Rough figures, taken from calculations and perturbed at random.

With the approximate HSE06 functional, the trap level E$_{t}$ − E$_{v}$ (+1/+3) for F on O's site next to a vacancy of O in β-Ga2O3 (C2/m) works out to about 2.38 eV.
For the highest TS energy among impurity hops for Pt-vacancy-assisted migration of Pt-site Nb in fcc Pt (remark: The lowest form has the vacancy as far from the guest as the definition allows, so they may repel, and be kept together only by the definition), the approximate r2SCAN value is about 1.90 eV.
For reference, the approximate r2SCAN E$_{m}$ (3D) for Cl diffusing interstitially in zinc-blende CdTe (charge state +1) is about 0.9 eV.
For a system consisting of O-vacancy-assisted migration of O-site F in β-Ga$_{2}$O$_{3}$ (charge state +3) (remark: The guest and the vacancy have formal charges of one sign, so they may repel, and be kept together only by the definition), the approximate r2SCAN migration energy (E$_{m}$) parallel to [0 1 0] is about 1.1 eV.
For P42/nmc ZrO2(100) on Fm-3m Li2Te(110), we find the approximate r²SCAN+rVV10 with HSE06 band edges VBO (ZrO$_{2}$ relative to Li$_{2}$Te) to be about -3.1 eV.
Density functional theory with approximate r²SCAN+rVV10 with HSE06 band edges puts the Schottky barrier to the conduction band for Al$_{3}$Sc (111) on V$_{2}$O$_{5}$ (001) (remark: the interface didn't stay intact) at about -0.1 eV.
Modelling the largely disordered AlCu/ZrO$_{2}$ interface, with 4.5 interfacial O atoms per nm² (remark: a learned potential made the glass) with approximate r2SCAN, one finds that the unrelaxed W$_{sep}$ is 3.3 J/m².
The trap level E$_{t}$ − E$_{v}$ (-1/0) obtained with approximate HSE06 for Cl on C's site next to P on C's site in 4H-SiC (P63mc) is about 3.02 eV.
Based on approximate r²SCAN+rVV10 with HSE06 band edges, the VBO (RbN$_{3}$ relative to Bi$_{2}$Se$_{3}$) for the RbN$_{3}$ (100) (I4/mcm)/Bi$_{2}$Se$_{3}$ (0001) (R$\bar{3}$m) heterojunction is estimated at about -0.46 eV.
What does approximate HSE06 give for the pair binding energy (neutral pair from neutral constituents, positive means attraction) of a substitutional Mo impurity at the W site paired with a vacant W site (Mo$_{W}$–Vac$_{W}$) in 2H-WSe$_{2}$? 0.02 eV.
Going by approximate r2SCAN, the trap level E$_{t}$ − E$_{v}$ (-1/0) for C on the Si site paired with a substitutional vanadium impurity at the Si site in 4H-SiC should be 2.0 eV.
In the case of Co diffusing interstitially in fluorite-type CaF$_{2}$ (charge state +1, unpaired electrons: 2), the E$_{m}$ (3D) from approximate r2SCAN is 2.02 eV.
In approximate r2SCAN, the trap level E$_{t}$ − E$_{v}$ (+2/+3) associated with a substitutional Hf impurity at the Al site paired with a substitutional N impurity at the O site (Hf$_{Al}$–N$_{O}$) in θ-Al$_{2}$O$_{3}$ (remark: the host may rearrange around Hf_Al–N_O(+3)) is about -1.55 eV.
Estimated VBO (GaAs relative to In$_{0.5}$Al$_{0.125}$Ga$_{0.375}$P) for GaAs/In$_{0.5}$Al$_{0.125}$Ga$_{0.375}$P, (001) orientation, at the in-plane lattice constant of GaAs (approximate HSE06 + spin-orbit coupling): about 0.5 eV.
Approximate r2SCAN puts the grain boundary segregation free energy for Al in the Cu matrix (T = 850 K) at about -0.03 eV.
In the case of substitutional Si on the Ge site at the GaAs/Ge(001) interface (1.55×10¹⁴ per cm²), the substitutional impurity energy in the seventh atomic plane of germanium, referenced to the principal interface site from approximate r2SCAN is 0.08 eV.
